compound, space group, functional, result
TiSiHg4Ge2N8, "P-1, No. 2", ML-r2SCAN shifted to the HSE06 gap, real part of the complex refractive index at 589 nm 2.86
AlAsS4, P-1, ML-r2SCAN+rVV10 shifted to the HSE06 gap, predicted offset of the absorption onset above the band gap 0.322 eV